Surrogate-model predictions

Ti₂AlC(0001)/TmOI(001)
functional: ML-estimated r2SCAN+rVV10
remark: this method failed a lab check: work of separation
work of separation: 1.09 J/m²

BaNbO₃(100)/Ru₄Si₃(001)
functional: ML-estimated r2SCAN+rVV10
work of separation: 2.19 J/m²

CoPt(001)/RbSmO₂(101̄4)
functional: ML-estimated r2SCAN+rVV10
remark: this method failed a lab check: work of separation
work of separation: 1.19 J/m²

C2/m Nb6C5(11-1) on I41/amd WB(001)
functional: ML-estimated r2SCAN+rVV10
work of separation: 3.63 J/m²

interface between Ba(110) and TiSi(210)
functional: ML-estimated r2SCAN+rVV10
remark: this method has passed no lab check, and failed one on pairs that react
work of separation: 1.6 J/m²

Hf₃Al₃C₅(0001)/BaMoO₄(101)
functional: ML-estimated r2SCAN+rVV10
remark: this method failed a lab check: work of separation
work of separation: 1.53 J/m²

TiN(100)/cubic ZrO₂(110)
functional: ML-estimated r2SCAN+rVV10
remark: this method failed a lab check: work of separation
work of separation: 1.58 J/m²

Ti₃Al(101̄0)/Y₃Ge₅(010)
functional: ML-estimated r2SCAN+rVV10
work of separation: 2.74 J/m²

I4/mmm In(001) on Pa-3 SrN2O6(100)
functional: ML-estimated r2SCAN+rVV10
remark: this method failed a lab check: work of separation
work of separation: 0.31 J/m²

PtSn(101̄0)/HfC(100)
functional: ML-estimated r2SCAN+rVV10
work of separation: 1.33 J/m²

BiOI(001)/Pb₂OClF(010)
functional: ML-estimated r2SCAN+rVV10
work of separation: 0.23 J/m²

Li₃Sb(111)/BiOI(001)
functional: ML-estimated r2SCAN+rVV10
work of separation: 0.46 J/m²